| formula | symmetry | system | theory | remark | result |
|---|---|---|---|---|---|
| Ru (ruthenium) | P63/mmc, #194 | dilute solid solution of selenium | ML-DFT (r2SCAN) | - | impurity solution energy relative to its pure element 1.9 eV |
| a-Mg47.7Hf3O40.4N8.9 | - | - | ML-r2SCAN+rVV10 | a learned potential made the glass | dens. 3.4 g/cc |
| sodium tantalate–sodium niobate heterointerface, coherently strained to (001)-oriented SrTiO3 | - | - | an ML model of a dielectric-dependent hybrid+SOC | this method failed a lab check | valence band lineup (first layer measured from the second layer) -0.2 eV |
| BaPd2SnS4 | C2 | Cr on Ba's site | ML-r2SCAN+rVV10 with HSE06 band edges | further charges may be stable | acceptor ionization energy (0/-1) 1.0 eV |
| Na5UTa2Mn2S16 | Amm2, #38 | - | ML-r2SCAN and r2SCAN+rVV10 | - | high-frequency dielectric constant 6.4 |
| sodium tantalate–KNbxSb1−xO3 (x = 0.25) heterointerface, coherently strained to (001)-oriented CaTiO3 | - | - | an ML model of a dielectric-dependent hybrid+SOC | this method failed a lab check | conduction band lineup (second layer measured from the first layer) -0.8 eV |
| YAgOS | Pmn21 | - | ML-r2SCAN and r2SCAN+rVV10 | - | static ε_r 17 |
| (001)-oriented SrCu2S2 surface | Fddd, #70 | from the bulk band edges | ML-DFT (r2SCAN) | - | ionization potential (IP) 3.8 eV |